Estimates for ideal, clean interfaces

When trigonal SrMg2Sb2(0001) on top of rhombohedral NaErS2(0001) is calculated with surrogate r²SCAN+rVV10, the W_sep is 0.6 J/m^2.
When trigonal Sc2C(10-10) on top of tetragonal CuInSe2(103) is calculated with surrogate r²SCAN+rVV10 (remark: this method failed a lab check: work of separation), the W_sep is 2.6 J/m^2.
We ran surrogate r²SCAN+rVV10 on cubic MgAu(110) on top of hexagonal FeSn(0001) and found that its W_sep is 2.3 J/m^2.
We ran surrogate r²SCAN+rVV10 on hexagonal NbN(10-10) on top of cubic ThO2(110) (remark: this method failed a lab check: work of separation) and found that its W_sep is 0.9 J/m^2.
We ran surrogate r²SCAN+rVV10 on NaCl-type ThP(100) on top of orthorhombic SrHfO3(010) (remark: this method failed a lab check: work of separation) and found that its W_sep is 2 J/m^2.
We ran surrogate r²SCAN+rVV10 on hexagonal Ru(10-10) on top of orthorhombic SrZnO2(001) (remark: this method failed a lab check: work of separation) and found that its W_sep is 2 J/m^2.
We ran surrogate r²SCAN+rVV10 on orthorhombic CaAg(111) on top of polar orthorhombic ZrO2(110) (remark: this method failed a lab check: work of separation) and found that its W_sep is 1.9 J/m^2.
When hexagonal NdGa2(0001) on top of monoclinic ScAl3N4(010) [wurtzite (11-20)] is calculated with surrogate r²SCAN+rVV10 (remark: this method failed a lab check: work of separation), the W_sep is 1.9 J/m^2.
When Fm-3m HoN(100) on P21/c ZrO2(110) is calculated with surrogate r²SCAN+rVV10, the W_sep is 1.4 J/m^2.
When Mg(0001) on HfO2(101) (tetragonal zirconia structure) is calculated with surrogate r²SCAN+rVV10 (remark: this method failed a lab check: a work of adhesion's change between two substrates), the W_sep is 0.6 J/m^2.
When tetragonal Nb3B2(100) on top of tetragonal SnO2(110) is calculated with surrogate r²SCAN+rVV10 (remark: this method failed a lab check: work of separation), the W_sep is 3.2 J/m^2.
We ran surrogate r²SCAN+rVV10 on Fm-3m LiBr(100) on Pbcn Rh2O3(100) and found that its W_sep is 1.6 J/m^2.